These calculated values have been blurred a little, so none is exact

We ran approximate HSE06 on one Sc atom in place of a host Si atom and B at a site normally held by C side by side in 4H-SiC (P63mc) (remark: B_C–Sc_Si can rearrange into a lower defect) and found that its transition level above valence band (0/-1) is 1.41 eV.

When a nearest-neighbor pair of interstitial H and Cl on the O site in β-Ga2O3 is calculated with approximate HSE06, the location of ε(+2/0) above the valence band edge is 4.36 eV.